Estimated by a model fitted to DFT

When the nearest-neighbour configuration of an extra Li atom between lattice sites and the Hf vacancy in polar orthorhombic HfO2 is calculated with ML-HSE06, the charge-conserving binding energy for v_Hf(0) + Li_i(+1) → v_Hf–Li_i(+1) is 1.87 eV.
When Mg on Ti's site next to P on O's site in tetragonal SrTiO3 is calculated with ML-predicted HSE06 (remark: shallow levels aren't counted), the +1/-1 level below the conduction band minimum is 1.27 eV.
When diffusing Zn interstitials [0] in diamond is calculated with ML-estimated r2SCAN, the migration barrier is 1.71 eV.
When the Mg_In-Se_O pair in crystalline InGaZnO4, with Ga and Zn ordered in rows is calculated with surrogate HSE06 (remark: shallow levels aren't counted), the transition level for +4/+3 relative to the VBM is 0.19 eV.
We ran ML-HSE06 on Cl on P's site next to Y on In's site in zinc-blende InP and found that its binding energy of the complex formed via Cl_P(+1) + Y_In(0) → Cl_P–Y_In(+1) is 0.28 eV.
When the first-neighbour pair formed by the Ca_B substitutional defect and the Ti_B substitutional defect in h-BN in P63/mmc is calculated with surrogate HSE06, the stabilization energy of the pair in Ca_B(-1) + Ti_B(0) → Ca_B–Ti_B(-1) is 0.74 eV.
We ran ML-HSE06 on a vacancy of Al next to a vacancy of Al in sapphire (Al2O3) and found that its fixed-charge binding energy (q = -4) is -0.17 eV.
We ran surrogate HSE06 on the Y-on-Sn substitution and one Nb atom in place of a host Sn atom on neighbouring sites in rutile SnO2 in P42/mnm (remark: shallow levels aren't counted) and found that its transition level above valence band (+1/0) is 0.4 eV.
We ran ML-HSE06 on a nearest-neighbor pair of germanium at a silicon site and substitutional silver on the silicon sublattice in zinc-blende SiC and found that its complex binding energy for total charge -3 is -0.22 eV.
We ran ML-predicted HSE06 on a single Cl atom replacing O as a nearest neighbour of one Ag atom in place of a host La atom in hexagonal La2O3 in P-3m1 (remark: shallow levels aren't counted) and found that its location of ε(-1/-2) above the valence band edge is 5.18 eV.
When Be on Mg's site next to Ge on Mg's site in rock-salt MgO is calculated with ML-predicted HSE06, the binding energy when E_F lies at the valence band's top is 0.09 eV.
We ran estimated HSE06 on Nb at a Ga site paired with a H interstitial in hexagonal GaN (remark: shallow levels aren't counted) and found that its +1/0 charge-state transition energy above the VBM is 2.57 eV.
When La substituting for Y directly beside substitutional Zr on the Y site in bixbyite Y2O3 is calculated with surrogate HSE06, the equilibrium binding energy at the conduction band's bottom is 0.11 eV.
We ran surrogate HSE06 on C migration by the vacancy mechanism in Si in Fd-3m (diamond-cubic, on Si's site, paired with a vacancy of Si, charge -2) and found that its diffusion barrier is 2.62 eV.
We ran ML-estimated HSE06 on a tellurium atom occupying an oxygen site next to a tungsten atom occupying a zirconium site in HfZrO4 in Pc (an ordered alloy) and found that its binding energy (positive if they attract) (Te_O(0) + W_Zr(+1) → Te_O–W_Zr(+1)) is 0.85 eV.
We ran estimated HSE06 on Mn on Sc's site next to Sr on Sc's site in bixbyite Sc2O3 (remark: shallow levels aren't counted) and found that its -1/-2 level relative to the VBM is 3.28 eV.
When a single Ga atom replacing Si and the Li-on-Si substitution side by side in β-Si3N4 is calculated with ML-estimated HSE06 (remark: shallow levels aren't counted), the +1/0 level, VBM-referenced is 0.18 eV.
When a nearest-neighbor pair of substitutional Lu on the Ga sublattice and F at an O site in beta-Ga2O3 in C2/m is calculated with estimated HSE06, the binding energy (positive if they attract) (F_O(+1) + Lu_Ga(0) → F_O–Lu_Ga(+1)) is 0.11 eV.
We ran ML-HSE06 on vacancy-mediated H_Ge (V_Ge partner) with charge -2 in germanium and found that its kinetic barrier to long-range diffusion is 1.51 eV.
When mobile interstitial Si in charge state +2 in fluorite CaF2 is calculated with surrogate r2SCAN, the hopping barrier for long-range diffusion is 1.46 eV.
When the Sc_Al-Ni_i pair in wurtzite AlN is calculated with ML-HSE06 (remark: shallow levels aren't counted), the ε(+1/0) measured down from the conduction band edge is 3.06 eV.
We ran estimated HSE06 on interstitial hafnium diffusion in ZrSiO4 in I41/amd (zircon-type, charge +4) and found that its kinetic barrier to long-range diffusion is 1.18 eV.
We ran ML-HSE06 on the 1NN complex of a single Nb atom replacing Mo with substitutional Nb on the Mo site in 2H-MoS2 in P63/mmc and found that its equilibrium binding energy at the conduction band's bottom is -0.53 eV.
When the nearest-neighbour configuration of O substituting for Si and interstitial Cu in low quartz (SiO2) is calculated with ML-HSE06, the energy released by the reaction O_Si(0) + Cu_i(+1) → O_Si–Cu_i(+1) is 1.82 eV.